Surrogate-model predictions

Crystal & Space group & Case & Method & Remark & Result \\
\hline
baddeleyite-type HfO2 & - & Sn on Hf's site next to interstitial Mn & estimated HSE06 & shallow levels aren't counted & +4/+3 thermodynamic level (from VBM) 1.38 eV \\
HfZrO4 & Pc & 1NN complex of the Hf vacancy with Re substituting for Hf, an ordered alloy & ML-estimated HSE06 & shallow levels aren't counted & -2/-3 thermodynamic level (from VBM) 3.49 eV \\
zinc-blende GaSb & F-43m & complex of the Sc_Ga substitutional defect and one Ba atom in place of a host Ga atom at nearest-neighbour separation & estimated HSE06 & shallow levels aren't counted & 0/-1 thermodynamic level below the CBM 0.72 eV \\
4H-SiC & - & Be interstitial beside Mg substituting for C & surrogate HSE06 & shallow levels aren't counted & ε(+1/0) − E_V 1.01 eV \\
low quartz (SiO2) & - & nearest-neighbor pair of a vacant silicon site and aluminum substituting for silicon & ML-estimated HSE06 & - & reaction energy gain for Al_Si(-1) + v_Si(-1) → Al_Si–v_Si(-2) 0.69 eV \\
cubic BN & - & nearest-neighbour pair of substitutional As on the N site and the Be-on-B substitution & ML-predicted HSE06 & - & pair binding energy at total charge +1 2.01 eV \\
anatase TiO2 & - & Al replacing a Ti atom next to an extra, interstitial Na atom & ML-predicted HSE06 & - & stabilization energy of the pair in Al_Ti(0) + Na_i(+1) → Al_Ti–Na_i(+1) 0.22 eV \\
GaAs & - & +1 state of W_int, zinc-blende & ML-estimated HSE06 & - & migration barrier 1.29 eV \\
zircon, ZrSiO4 & - & complex of a Sr atom occupying a Si site and a H interstitial & ML-predicted HSE06 & - & pair binding energy at total charge 0 1.28 eV \\
wurtzite ZnO & P63mc & Cu replacing a Zn atom next to Nb substituting for Zn & surrogate HSE06 & shallow levels aren't counted & charge transition level (+3/+2) below the conduction band minimum 1.29 eV \\
zinc-blende InP & F-43m & F_i-Mn_i complex & ML-predicted HSE06 & - & complex binding energy, F_i(-1) + Mn_i(+2) → F_i–Mn_i(+1) 0.93 eV \\
theta-Al2O3 & C2/m & nearest-neighbor pair of a Be interstitial and substitutional Hf on the Al sublattice & estimated HSE06 & shallow levels aren't counted & ε(+3/+1) referenced to the valence band edge 3.98 eV \\
rock-salt MgO & - & C atom at an interstitial site with charge +2 & ML-estimated r2SCAN & - & migration enthalpy 2.17 eV \\
bixbyite In2O3 & - & Al replacing an In atom next to Be in place of one In atom & surrogate HSE06 & - & equilibrium binding energy at the host's own trapped hole's level 0.36 eV \\
zinc-blende AlAs & - & Zr_Al bound to a nearest-neighbour Al vacancy [-2] & ML-r2SCAN & - & hopping barrier for long-range diffusion 1.96 eV \\
diamond cubic Si & Fd-3m & nearest-neighbor pair of a Na atom at an interstitial site and interstitial N & ML-estimated HSE06 & shallow levels aren't counted & position of the +1/0 level above the VBM 0.26 eV \\
rhombohedral LaAlO3 & R-3c & single F interstitial immediately neighbouring substitutional C on the Al site & estimated HSE06 & - & charge-conserving binding energy for C_Al(+3) + F_i(+1) → C_Al–F_i(+4) 0.7 eV \\
La2O3 & - & interstitial Pd atom [0], hexagonal & ML-HSE06 & - & migration energy 0.63 eV \\
β-Ga2O3 & C2/m & Cl_O-Li_Ga complex & ML-estimated HSE06 & - & energy gain upon Cl_O(+1) + Li_Ga(0) → Cl_O–Li_Ga(+1) 1.2 eV \\
ZrO2 & P42/nmc & diffusing Sb interstitials carrying total charge +5, tetragonal & estimated r2SCAN & - & kinetic barrier to long-range diffusion 2.82 eV \\
CaF2 & Fm-3m & As substituting for F and interstitial N side by side & surrogate HSE06 & shallow levels aren't counted & transition level below conduction band (+2/+1) 6.07 eV \\
bixbyite Y2O3 & - & +3 state of interstitial B atoms & ML-predicted HSE06 & - & migration enthalpy 2.09 eV \\
diamond & - & Bi_C-Mn_i complex & ML-estimated HSE06 & - & fixed-charge binding energy (q = 0) 2.86 eV \\
rutile SnO2 & P42/mnm & nearest-neighbor pair of Zn in place of one Sn atom and P on the O site & estimated HSE06 & shallow levels aren't counted & ε(+1/-1) referenced to the valence band edge 2.61 eV \\
wurtzite beryllium oxide & - & interstitial vanadium adjacent to zinc replacing beryllium & ML-DFT-HSE06 & - & association energy (E$_F$ at the VBM, energy cost of separating the pair) -1.12 eV \\
3C-GaP & - & V_Ga-Cr_i complex & estimated HSE06 & shallow levels aren't counted & CBM-referenced depth of ε(0/-1) 1.77 eV \\
InGaZnO4 & P2/m & Ti on the Zn sublattice in the first coordination shell of the Ti_Zn substitutional defect, an ordered alloy & ML-predicted HSE06 & - & complex binding energy with E_F at mid-gap -0.99 eV \\
zinc-blende ZnSe & F-43m & Ga_Zn substitution paired with a N atom at an interstitial site & estimated HSE06 & shallow levels aren't counted & transition level above valence band (+1/0) 0.49 eV \\
ZnTe & - & Au(i)^+1, zinc-blende & ML-r2SCAN & - & migration energy 0.38 eV \\
tetragonal SrTiO3 & - & Ga atom occupying a Ti site next to a Mg_Ti substitution & ML-predicted HSE06 & - & energy lowering upon pairing, Ga_Ti(-1) + Mg_Ti(0) → Ga_Ti–Mg_Ti(-1) 0.24 eV \\
Ge & Fd-3m & Si migration by the vacancy mechanism, diamond-cubic, on Ge's site, paired with a vacancy of Ge, charge 0 & ML-r2SCAN & - & migration barrier 1.01 eV \\
wurtzite AlN & - & nearest-neighbour configuration of Ga occupying one Al site and a single Fe atom replacing Al & estimated HSE06 & shallow levels aren't counted & position of the 0/-1 level above the VBM 3.39 eV \\